Machine-learning estimates, not calculations

estimated r2SCAN+rVV10 run on I4/mcm Cr5B3(112) on Pmn21 TaIrTe4(001) finished: work of separation = 2.1 J/m²
estimated r2SCAN+rVV10 run on NiAl(110)/Si-terminated V3Si(111) (remark: this method has passed no lab check, and failed one on pairs that react) finished: work of separation = 3.3 J/m²
estimated r2SCAN+rVV10 run on cubic OsSi(110) on a monoclinic As2S3(010) substrate finished: work of separation = 1 J/m²
estimated r2SCAN+rVV10 run on fcc Co(100) on a monoclinic Zn2V2O7(021) substrate (remark: this method failed a lab check: work of separation) finished: work of separation = 1.3 J/m²
estimated r2SCAN+rVV10 run on rhombohedral NaScO2(0001) on an orthorhombic Si2N2O(100) substrate finished: work of separation = 1.2 J/m²
estimated r2SCAN+rVV10 run on cubic RhSi(111) on a cubic CeO2(111) substrate (remark: this method failed a lab check: work of separation) finished: work of separation = 1.9 J/m²
estimated r2SCAN+rVV10 run on Mg(0001)/α-cristobalite-structured SiO2(101) (remark: this method failed a lab check: a work of adhesion's change between two substrates) finished: work of separation = 0.2 J/m²
estimated r2SCAN+rVV10 run on P63/mmc Co(10-10) on P-62m Pd2Si(10-10) finished: work of separation = 3.4 J/m²
estimated r2SCAN+rVV10 run on cubic Co2MnSi(111) on a cubic LaNi2(111) substrate finished: work of separation = 3.2 J/m²
estimated r2SCAN+rVV10 run on hexagonal C(0001) on a cubic HoTe(100) substrate finished: work of separation = 0.3 J/m²
estimated r2SCAN+rVV10 run on I4/mcm Mo2B(101) on I4/mcm Ta2B(211) finished: work of separation = 5.8 J/m²
estimated r2SCAN+rVV10 run on tetragonal Ta3B2(100) on a fcc Au(110) substrate finished: work of separation = 3.9 J/m²
estimated r2SCAN+rVV10 run on trigonal Er2O2Se(0001) on a rhombohedral CaCO3(0001) substrate finished: work of separation = 0.8 J/m²
estimated r2SCAN+rVV10 run on cubic TmAu(110) on a rhombohedral Al2O3(01-12) substrate (remark: this method failed a lab check: work of separation) finished: work of separation = 1.9 J/m²
estimated r2SCAN+rVV10 run on P63/mmc Co(0001) on Pnma IrGe(001) finished: work of separation = 3.2 J/m²
estimated r2SCAN+rVV10 run on monoclinic Ta2O5(110) on a cubic Li2Se(110) substrate finished: work of separation = 0.9 J/m²